Estimates, from a fitted model

ML-estimated static dielectric constant
V4Sc4SiSe4S10: 15.8
SrPr2NiO5: 22.9
Li2AgAsO4: 7.4
DyKSe2: 10.9
Mo2GaKO8: 7.1
GdSr4B5O13: 9.4
Pm-3m K0.08Cs0.92Br: 6.7
Ca4Y0.9Sc0.1B3O10: 10.4